Machine-learning estimates, not calculations

P6/mmm SrAg5(10-10) on Pbcn AlTaO4(001) was studied in estimated r²SCAN+rVV10 (remark: this method failed a lab check: work of separation), where its work per unit area to separate the interface into two free surfaces equals 1.35 J m⁻². TiTc(100) on top of platinum ditelluride (0001) was studied in estimated r²SCAN+rVV10, where its work per unit area to separate the interface into two free surfaces equals 2.23 J m⁻². Within estimated r²SCAN+rVV10, actinium(111) on top of zirconium(0001) is found to have a work per unit area to separate the interface into two free surfaces of 2.3 J m⁻². Within estimated r²SCAN+rVV10, V-terminated vanadium diboride (0001) (aluminium diboride type) with a lanthanum(001) overlayer (remark: this method has passed no lab check, and failed one on pairs that react) is found to have a reversible work per unit area to separate the interface into two free surfaces of 2.83 J m⁻². Within estimated r²SCAN+rVV10, MnGa(001) on top of yttrium tetraboride (001) is found to have a work per unit area to separate the interface into two free surfaces of 4.08 J m⁻². NiSi₃P₄(100) on top of calcium carbonate (101̄4) was studied in estimated r²SCAN+rVV10, where its work per unit area to separate the interface into two free surfaces equals 0.28 J m⁻². silicon(111) on top of lutetium niobate (010) was studied in estimated r²SCAN+rVV10, where its work per unit area to separate the interface into two free surfaces equals 1.2 J m⁻². P-3m1 MgCl2(0001) on Pn-3m SiC2N4(111) was studied in estimated r²SCAN+rVV10, where its work per unit area to separate the interface into two free surfaces equals 0.33 J m⁻². Within estimated r²SCAN+rVV10, Fd-3m YNi2(111) on P63/mmc NiAs(10-10) is found to have a work per unit area to separate the interface into two free surfaces of 3.31 J m⁻². ruthenium(101̄0) on top of Pd₇Se₄(010) was studied in estimated r²SCAN+rVV10, where its work per unit area to separate the interface into two free surfaces equals 3.27 J m⁻². I41/amd Mo2N(001) on Pm-3m Fe4N(100) was studied in estimated r²SCAN+rVV10, where its work per unit area to separate the interface into two free surfaces equals 4.2 J m⁻². Within estimated r²SCAN+rVV10, Co₂MnGa(110) on top of molybdenum phosphide (101̄0) is found to have a work per unit area to separate the interface into two free surfaces of 3.53 J m⁻². ThIr₅(0001) on top of hexagonal molybdenum disulfide (0001) was studied in estimated r²SCAN+rVV10 (remark: this method failed a lab check: work of separation), where its work per unit area to separate the interface into two free surfaces equals 2.21 J m⁻². Within estimated r²SCAN+rVV10, pentavanadium trisilicide (101) on top of copper diselenide (010) is found to have a work per unit area to separate the interface into two free surfaces of 3.06 J m⁻². Within estimated r²SCAN+rVV10, TbMg(110) on top of Ba₂ZnO₃(001) (remark: this method failed a lab check: work of separation) is found to have a work per unit area to separate the interface into two free surfaces of 1.17 J m⁻². Within estimated r²SCAN+rVV10, cubic germanium telluride (100) on top of ruthenium diphosphide (101) is found to have a work per unit area to separate the interface into two free surfaces of 1.65 J m⁻². calcium monophosphide (101̄0) on top of magnesium selenide (100) was studied in estimated r²SCAN+rVV10, where its work per unit area to separate the interface into two free surfaces equals 0.98 J m⁻². Within estimated r²SCAN+rVV10, tin(100) on top of titanium dioxide (100) [P4₂/mnm] (remark: this method failed a lab check: work of separation) is found to have a work per unit area to separate the interface into two free surfaces of 0.49 J m⁻². Within estimated r²SCAN+rVV10, molybdenum(100) on top of tetragonal zirconia(101) (remark: this method failed a lab check: work of separation) is found to have a work per unit area to separate the interface into two free surfaces of 2.37 J m⁻². Within estimated r²SCAN+rVV10, Fm-3m CoSi2(111) on Fm-3m PrH2(111) is found to have a work per unit area to separate the interface into two free surfaces of 2.8 J m⁻². Within estimated r²SCAN+rVV10, hafnium diboride (112̄0) on top of barium metasilicate (001) (remark: this method failed a lab check: work of separation) is found to have a work per unit area to separate the interface into two free surfaces of 1.79 J m⁻². Within estimated r²SCAN+rVV10, P63/mmc Ti(10-10) on I41/a CaMoO4(101) (remark: this method failed a lab check: work of separation) is found to have a work per unit area to separate the interface into two free surfaces of 2.54 J m⁻². Within estimated r²SCAN+rVV10, P4/nmm LiOH(001) on R-3c LaAlO3(01-12) is found to have a work per unit area to separate the interface into two free surfaces of 1.04 J m⁻². Within estimated r²SCAN+rVV10, niobium digermanide (0001) on top of sodium bromide (100) (remark: this method failed a lab check: work of separation) is found to have a work per unit area to separate the interface into two free surfaces of 0.67 J m⁻². Within estimated r²SCAN+rVV10, lutetium(101̄0) on top of Cu₂HgGeS₄(001) (remark: this method failed a lab check: work of separation) is found to have a work per unit area to separate the interface into two free surfaces of 3.64 J m⁻². I4/mmm In(001) on C2/c Pd5B2(201) was studied in estimated r²SCAN+rVV10, where its work per unit area to separate the interface into two free surfaces equals 2.75 J m⁻². FeAl₃Si₂(100) on top of Pd₂Ge(112̄1) was studied in estimated r²SCAN+rVV10, where its work per unit area to separate the interface into two free surfaces equals 2.49 J m⁻². Within estimated r²SCAN+rVV10, Fdd2 Y3Ge5(010) on R-3m Bi4Se3(0001) is found to have a work per unit area to separate the interface into two free surfaces of 0.69 J m⁻². Pa-3 PdSb2(111) on P6322 BaAl2O4(0001) was studied in estimated r²SCAN+rVV10 (remark: this method failed a lab check: work of separation), where its work per unit area to separate the interface into two free surfaces equals 0.88 J m⁻². Within estimated r²SCAN+rVV10, P-6m2 MoP(10-11) on P-3m1 Ag2BaS2(10-11) (remark: this method failed a lab check: work of separation) is found to have a work per unit area to separate the interface into two free surfaces of 1.49 J m⁻². Within estimated r²SCAN+rVV10, YCuS₂(100) on top of lead selenide (100) is found to have a work per unit area to separate the interface into two free surfaces of 0.39 J m⁻². Pmn21 Ag3PSe4(010) on P21/m Zn3Mo2O9(001) was studied in estimated r²SCAN+rVV10, where its work per unit area to separate the interface into two free surfaces equals 0.37 J m⁻².